A fitted model's guesses for materials that may not exist (not calculations).

## Lu5Mn3Nb2Ge4 [P31m], (10-10) surface
ML-r2SCAN results
workfunction: 3.30 eV

## Cu3 Hf2 Mn1 Pt3 Zr2 [P-3m1, no. 164], (0001) slab
ML-r2SCAN results
workfunction: 3.84 eV

## amorphous As76Al24 oxynitride with 40% N
ML-HSE06 results
remark: a learned potential made the glass
estimated E_g including tail states: 3.38 eV

## Ag2VFe3 [R-3m], (01-15) surface
ML-r2SCAN results
surface energy: 1.66 J m-2

## ScTa3O6 [P-62m], interstitial Ga
an ML model of the study of a defect (r²SCAN, against HSE06's band edges) results
remark: further charges may be stable
mid-gap defect formation energy in the most favourable chemical-potential limit: 3.69 eV

## In0.25Ga0.75P/ZnS0.875Te0.125 on GaAs(110)
ML-HSE06 with spin–orbit coupling results
remark: this method failed a lab check
barrier height for electrons going from In0.25Ga0.75P to ZnS0.875Te0.125: -0.18 eV

## NiBi2 on α-Ga2O3(0001)
ML-r²SCAN with HSE06 band edges results
remark: this method failed a lab check
barrier height Φ_Bn: 1.46 eV

## double perovskite Ba2LaIrO6 [R-3, no. 148]
ML-r2SCAN results
bulk modulus B: 132 GPa

## Al(001) in contact with B-terminated Ta2B(001)
ML-r²SCAN+rVV10 results
remark: this method failed a lab check
work of separation: 3.36 J m-2

## Al1 Be1 Sb1 Te1 [Pmn21, no. 31]
ML-r²SCAN+rVV10, averaged at 300 K results
⟨m_h*⟩: 0.38 m0

## LaZnPO [P4/nmm], N on Zn's site
ML-HSE06 results
remark: further charges may be stable
(+1/0) thermodynamic transition level above the valence band edge: 0.79 eV

## orthorhombic CaCl2(110)/orthorhombic LiB3O5(100) interface
ML-r²SCAN+rVV10 results
remark: this method failed a lab check
work of separation: 0.64 J m-2

## Mn2 O6 Se1 [C2, no. 5]
ML-HSE06 results
electronic part of the relative permittivity (ε_el): 4.25

## PdAl2Se4 bilayer
ML-r²SCAN+rVV10 results
remark: this method failed a lab check
work of separation: 0.279 J m-2

## magnesium dititanate [Cmc21, no. 36]
ML-r2SCAN results
estimated E_gap: 3.20 eV

## Hf5 Mo1 Rh2 Ru2 [C2, no. 5]
ML-r2SCAN results
rigidity modulus: 85 GPa

## Si0.90625Sn0.09375/Al0.625Ga0.375P0.75Sb0.25 on Si0.25Ge0.75(001)
ML-HSE06 with spin–orbit coupling results
remark: this method failed a lab check
barrier height for holes going from Si0.90625Sn0.09375 to Al0.625Ga0.375P0.75Sb0.25: 0.16 eV

## KBa3NpS6 [R-3c], Ba vacancy, in the growth that favours it most
ML-r²SCAN with HSE06 band edges results
remark: further charges may be stable
defect formation enthalpy with the Fermi energy at midgap: 1.50 eV

## Hg1 Ni1 O2 [C2/m, no. 12]
ML-r²SCANh results
remark: without LO-TO splitting
highest Γ-point phonon frequency: 650 1/cm

## Ba2 Hf3 Na1 O12 Sr1 Ta1 [P1, no. 1], temperature: 300
ML-r2SCAN results
isotopically pure average lattice thermal conductivity at 300 K (r2SCAN, BTE): 1.86 W/m·K

## VCoTe5 bilayer
ML-r²SCAN+rVV10 results
remark: this method failed a lab check
work of separation: 0.416 J m-2

## ordered Mg0.1Zn0.3Hg0.6Co2SnO4 [I41md, no. 109], (100) slab, from the bulk band edges
ML-HSE06 results
E_vac − E_VBM: 5.34 eV

## PtTe2 on InGaAs2(110)
ML-r2SCAN results
interface energy E_int: 0.56 J m-2

## C4H6N2O4 [P-1, no. 2]
ML-r²SCAN+rVV10 results
effective mass of electrons: 4.0 m0